Estimated by a model fitted to DFT

P4/nmm InBi(001) on I4/m Ta4N5(100) by surrogate r2SCAN+rVV10 -> work of separation (WoS) 1.3 J/m^2
AgAlO2(10-10) (P63/mmc)/MgWO4(110) (P2/c) stack by surrogate r2SCAN+rVV10 -> work of separation (WoS) 0.9 J/m^2
NaErS2(10-14) (R-3m)/LaOCl(001) (P4/nmm) stack by surrogate r2SCAN+rVV10 -> work of separation (WoS) 0.7 J/m^2
PtSn2(111) (Fm-3m)/GaP(110) (F-43m) stack by surrogate r2SCAN+rVV10 (remark: this method failed a lab check: work of separation) -> work of separation (WoS) 0.9 J/m^2
RbBr(100) (Fm-3m)/GeTe(100) (Fm-3m) stack by surrogate r2SCAN+rVV10 -> work of separation (WoS) 0.2 J/m^2
La(111) (Fm-3m)/ZrSi2(010) (Cmcm) stack by surrogate r2SCAN+rVV10 -> work of separation (WoS) 3.3 J/m^2
BaPdS2(010) (Cmcm)/CdS(10-10) (P63mc) stack by surrogate r2SCAN+rVV10 -> work of separation (WoS) 0.7 J/m^2
Al3Sc(111) on Hf-ended HfB2(0001) (aluminium diboride structure) by surrogate r2SCAN+rVV10 (remark: this method has passed no lab check, and failed one on pairs that react) -> interfacial cleavage energy 3.6 J/m^2
YH2(111) (Fm-3m)/TmIn3(110) (Pm-3m) stack by surrogate r2SCAN+rVV10 -> work of separation (WoS) 1.5 J/m^2
TiB(001) (Pnma)/CdSiAs2(101) (I-42d) stack by surrogate r2SCAN+rVV10 (remark: this method failed a lab check: work of separation) -> work of separation (WoS) 1.8 J/m^2
ZrO2(110) (Pca21)/KI(110) (Fm-3m) stack by surrogate r2SCAN+rVV10 -> work of separation (WoS) 0.7 J/m^2
Pt2Si(100) (I4/mmm)/InGaO3(11-20) (P63/mmc) stack by surrogate r2SCAN+rVV10 (remark: this method failed a lab check: work of separation) -> work of separation (WoS) 1.8 J/m^2
CoPt(001) (P4/mmm)/AgGaS2(110) (I-42d) stack by surrogate r2SCAN+rVV10 (remark: this method failed a lab check: work of separation) -> work of separation (WoS) 2.5 J/m^2
CaI2(0001) (P-3m1)/NdSF(001) (P4/nmm) stack by surrogate r2SCAN+rVV10 -> work of separation (WoS) 0.2 J/m^2
CoPt(101) (P4/mmm)/Pb(111) (Fm-3m) stack by surrogate r2SCAN+rVV10 -> work of separation (WoS) 2.3 J/m^2
F-43m YNiBi(100) on F-43m ScPtSb(100) by surrogate r2SCAN+rVV10 -> work of separation (WoS) 2.2 J/m^2
Y(0001) on Ni2Si(100) (Co2Si structure) by surrogate r2SCAN+rVV10 (remark: this method has passed no lab check, and failed one on pairs that react) -> interfacial cleavage energy 3.6 J/m^2
SrCl2(110) (Fm-3m)/ScAlN2(110) (Pmc21) [wurtzite (10-10)] stack by surrogate r2SCAN+rVV10 -> work of separation (WoS) 1.5 J/m^2
P41212 Ti5Si4(001) on P63/mmc Co(0001) by surrogate r2SCAN+rVV10 -> work of separation (WoS) 3.8 J/m^2
Ca(100) (Fm-3m)/NaMgAs(101) (P4/nmm) stack by surrogate r2SCAN+rVV10 (remark: this method failed a lab check: work of separation) -> work of separation (WoS) 0.8 J/m^2
LaMg3(110) (Fm-3m)/Nb3B2(110) (P4/mbm) stack by surrogate r2SCAN+rVV10 -> work of separation (WoS) 3.3 J/m^2
Ti2AlC(0001) (P63/mmc)/Ti3AlN(111) (Pm-3m) stack by surrogate r2SCAN+rVV10 -> work of separation (WoS) 5.1 J/m^2
P63/mmc MoTe2(0001) on Fm-3m SnF3(111) by surrogate r2SCAN+rVV10 -> work of separation (WoS) 0.2 J/m^2
Pm-3m Ni3Si(110) on Pca21 HfO2(110) by surrogate r2SCAN+rVV10 (remark: this method failed a lab check: work of separation) -> work of separation (WoS) 2.8 J/m^2
TiAl3(101) (I4/mmm)/Nb5Se4(110) (I4/m) stack by surrogate r2SCAN+rVV10 -> work of separation (WoS) 1.9 J/m^2
Pd(111) (Fm-3m)/Mo2C(111) (Pbcn) stack by surrogate r2SCAN+rVV10 -> work of separation (WoS) 4.2 J/m^2
KTbS2(10-11) (R-3m)/CaZn2P2(10-11) (P-3m1) stack by surrogate r2SCAN+rVV10 -> work of separation (WoS) 0.7 J/m^2
Tc(10-10) (P63/mmc)/SrCaSi(001) (Pnma) stack by surrogate r2SCAN+rVV10 (remark: this method failed a lab check: work of separation) -> work of separation (WoS) 2.4 J/m^2
Pm-3m YB6(111) on P63/mmc Cd(0001) by surrogate r2SCAN+rVV10 -> work of separation (WoS) 0.9 J/m^2
Y2BiO2(001) (I4/mmm)/WC(10-10) (P-6m2) stack by surrogate r2SCAN+rVV10 -> work of separation (WoS) 3.4 J/m^2
Mo3Ge(111) (Pm-3n)/TiTe2(0001) (P-3m1) stack by surrogate r2SCAN+rVV10 -> work of separation (WoS) 1.7 J/m^2
TaTe4(100) (P4/mcc)/TaB(010) (Cmcm) stack by surrogate r2SCAN+rVV10 -> work of separation (WoS) 3.1 J/m^2